Machine-learning estimates, not calculations

{"compound": "P63/m Nb3Se4(10-10) covered by Immm Nb3B4(101)", "method": "ML-estimated r2SCAN+rVV10", "work of separation (WoS) [J/m^2]": 2.2}
{"compound": "Cmcm CsCuO(110) covered by F-43m CdTe(110)", "method": "ML-estimated r2SCAN+rVV10", "work of separation (WoS) [J/m^2]": 0.2}
{"compound": "I4/mcm Fe2B(001) covered by C2/m CoGe(100)", "method": "ML-estimated r2SCAN+rVV10", "work of separation (WoS) [J/m^2]": 3.7}
{"compound": "Pnma SrY2O4(100) on Fm-3m K2SnCl6(111)", "method": "ML-estimated r2SCAN+rVV10", "work of separation (WoS) [J/m^2]": 0.4}
{"compound": "R-3m Bi(0001) covered by P6/mmm SrPd5(10-10)", "method": "ML-estimated r2SCAN+rVV10", "work of separation (WoS) [J/m^2]": 2.1}
{"compound": "P63/mmc Co(10-10) covered by Fm-3m LaTe(100)", "method": "ML-estimated r2SCAN+rVV10", "work of separation (WoS) [J/m^2]": 2.2}
{"compound": "I4/mmm MoSi2(001) covered by P63/mmc Ti2InN(0001)", "method": "ML-estimated r2SCAN+rVV10", "work of separation (WoS) [J/m^2]": 4.5}
{"compound": "Cmcm La3TaO7(001) on Fm-3m BaF2(110)", "method": "ML-estimated r2SCAN+rVV10", "work of separation (WoS) [J/m^2]": 0.9}
{"compound": "Im-3m Cr(111) covered by Fm-3m Cu(111)", "method": "ML-estimated r2SCAN+rVV10", "work of separation (WoS) [J/m^2]": 3.5}
{"compound": "P63/mmc Ti2GaC(10-10) on P63/mmc Hf2S(0001)", "method": "ML-estimated r2SCAN+rVV10", "work of separation (WoS) [J/m^2]": 2.6}
{"compound": "C2/c MgGeO3(110) covered by P63/mmc Sr(0001)", "method": "ML-estimated r2SCAN+rVV10", "remark": "this method failed a lab check: work of separation", "work of separation (WoS) [J/m^2]": 0.9}
{"compound": "Pnma SrY2O4(100) covered by P63/mmc Zn(0001)", "method": "ML-estimated r2SCAN+rVV10", "remark": "this method failed a lab check: work of separation", "work of separation (WoS) [J/m^2]": 0.8}